Estimated by a model fitted to DFT

According to ML-predicted HSE06, substitutional Ti on the In sublattice paired with interstitial N in zinc-blende InP (F-43m) has a pair binding energy at total charge 0 of 1.09 eV.
According to surrogate HSE06, the +2 state of Ti(i) in wurtzite BeO has a rate-limiting migration barrier of 1.24 eV.
According to ML-HSE06, a nearest-neighbor pair of Se on the O site and a N atom occupying an O site in monoclinic HfO2 (P21/c) has a binding energy associated with N_O(-1) + Se_O(0) → N_O–Se_O(-1) of 0.14 eV.
At the ML-predicted HSE06 level, a complex of germanium substituting for zirconium and tungsten replacing a zirconium atom in monoclinic ZrO2 (P21/c) shows a stabilization energy of the pair in Ge_Zr(-2) + W_Zr(-1) → Ge_Zr–W_Zr(-3) of -0.25 eV.
According to ML-estimated HSE06, a nearest-neighbor pair of In substituting for Cd and substitutional F on the Te sublattice in zinc-blende CdTe has a binding energy (Fermi level at mid-gap) of -0.17 eV.
According to surrogate HSE06, Cd on Si's site next to P on Si's site in α-quartz SiO2 (P3221) (remark: shallow levels aren't counted) has a ε(0/-1) − E_V of 2.04 eV.
According to surrogate HSE06, one Ta atom in place of a host B atom as a nearest neighbour of La substituting for B in zinc-blende BAs (remark: shallow levels aren't counted) has a (+1/0) level measured from the valence band maximum of 1.28 eV.
At the ML-HSE06 level, a nearest-neighbor pair of Sc substituting for Zn and substitutional Cl on the O sublattice in wurtzite ZnO shows a pair binding energy for a Fermi level at the conduction band's bottom of -0.75 eV.
According to estimated HSE06, the Ag_Sn substitutional defect and Be on the Sn sublattice side by side in alpha-SnO (P4/nmm) (remark: shallow levels aren't counted) has a thermodynamic +1/0 level above the valence band of 0.07 eV.
At the estimated HSE06 level, the Be_Al-Sr_Al pair in wurtzite AlN shows a binding energy with the Fermi level at the conduction band's bottom of -0.2 eV.
According to surrogate HSE06, C substituting for O immediately neighbouring Te at a site normally held by O in β-Ga2O3 has a binding energy, neutral complex from neutral partners of 1 eV.
At the ML-HSE06 level, Ba on Ga's site next to interstitial Li in wurtzite GaN shows a binding energy (positive if they attract) (Fermi level at the conduction band's bottom) of 0.78 eV.